Machine-learning estimates, not calculations

Calculations on a Ga_i interstitial beside Hf substituting for Ga in wurtzite GaN [P63mc] with ML-estimated HSE06 yield a binding energy (positive if they attract) (Fermi level at the conduction band's bottom) of 0.65 eV.

Calculations on interstitial Co next to an interstitial C atom in 4H-SiC with estimated HSE06 yield a reaction energy gain for C_i(0) + Co_i(0) → C_i–Co_i(0) of 2.3 eV.

Calculations on the Fe_i-Li_i pair in alpha-Al2O3 [R-3c] with estimated HSE06 yield a binding energy (attraction positive) for Fe_i(+2) + Li_i(+1) → Fe_i–Li_i(+3) of -0.55 eV.

Calculations on the Nb_Si-V_O pair in alpha-quartz SiO2 [P3221] with ML-predicted HSE06 yield a binding energy of the complex formed via Nb_Si(+1) + v_O(0) → Nb_Si–v_O(+1) of 0.83 eV.

With estimated HSE06, we obtain for the H_i-N_i pair in β-Ga2O3 [C2/m] an energy released by the reaction H_i(+1) + N_i(+2) → H_i–N_i(+3) of -0.53 eV.

Calculations on the complex formed by a gallium-for-zinc substitution and a vanadium interstitial defect in B4 zinc(II) oxide with ML-HSE06 yield a binding energy (positive if they attract) (Ga_Zn(+1) + vanadium_i(+2) → Ga_Zn–vanadium_i(+3)) of -1.06 eV.

Calculations on a Te atom occupying a Ge site beside a Bi atom occupying a Ge site in germanium with ML-predicted HSE06 yield a complex binding energy with E_F at the valence band's top of -0.69 eV.

With estimated HSE06, we obtain for a single Te atom replacing O in the first coordination shell of Sr at a site normally held by Hf in monoclinic HfO2 a binding energy for Sr_Hf(-2) + Te_O(+2) → Sr_Hf–Te_O(0) of 1.94 eV.

Calculations on a nearest-neighbor pair of Ta substituting for Ga and an As_O substitution in InGaZnO4 [P2/m] (an ordered alloy) with estimated HSE06 yield a binding energy with the Fermi level at the valence band's top of -2.4 eV.

With ML-predicted HSE06, we obtain for the nearest-neighbour pair of Ti substituting for Zr and Na on the Zr sublattice in monoclinic ZrO2 [P21/c] a Fermi-level-dependent binding energy at mid-gap of 0.44 eV.

Calculations on C at a site normally held by In paired with Hf on the In sublattice at nearest-neighbour distance in bixbyite In2O3 [Ia-3] with ML-estimated HSE06 yield a binding energy (positive if they attract) (Fermi level at the conduction band's bottom) of 0.18 eV.

Calculations on a nearest-neighbor pair of Ta replacing a La atom and a C_La substitution in hexagonal La2O3 [P-3m1] with ML-predicted HSE06 yield an energy gain upon C_La(-3) + Ta_La(+2) → C_La–Ta_La(-1) of 1.62 eV.